ML estimates for real and hypothetical materials (not calculations).

ML-DFT-r2SCAN gives cubic Fe8Mo7Si8 (space group F-43m) a formation energy of -0.2 eV per atom.

ML-HSE06 with spin–orbit coupling predicts that the Al0.125In0.875P–CdSe heterointerface grown on In0.625Al0.375As(001) (remark: this method failed a lab check) has a hole barrier from the first layer into the second of 0.3 eV.

ML-r2SCAN with HSE06 band edges gives vanadium at the zinc position in monoclinic Zn2Ge2As3P (space group C2) (remark: further charges may be stable) a transition level above valence band (+1/0) of 0.6 eV.

ML-DFT-HSE06 gives Tb3Ge2SbTe8 (space group R3) (remark: 4f levels left out) a predicted band gap of 1.5 eV.

ML-DFT-r2SCAN gives the (201) facet of cubic IrRuNb6 (space group Pm-3) a work function of 4.1 eV.

ML-r2SCAN+rVV10 gives triclinic Sn6TiLa17O36 (space group P1) a shear modulus of 33 GPa.

ML-r2SCAN with HSE06 band edges predicts that Sn_In in tetragonal AlInCu2S4 (space group I-4) (remark: further charges may be stable) has a transition level above valence band (0/-1) of 1.6 eV.

ML-r2SCAN with HSE06's shift gives a-Si0.76Al0.15Zn0.09O1.84 (remark: a learned potential made the glass; this method failed a lab check) a predicted Tauc gap of 5.9 eV.

ML-DFT-r2SCAN gives tetragonal InHf (space group P4mm) a formation energy of -0.2 eV per atom.

ML-r2SCAN, quasi-harmonic to first order gives orthorhombic Al6Cu6Er (space group Immm) a mean linear thermal expansion at 300 K by r2SCAN of 13 10⁻⁶/K.

ML-r2SCAN on a learned potential's paths gives iron vacancy diffusion in tetragonal CuFe7Ca (space group P-4) (path: the easiest) a migration barrier of 0.7 eV.

ML-r2SCAN+rVV10 predicts that orthorhombic ScNiLiSe3 (space group P2_12_12_1) has a predicted band gap of 0.6 eV.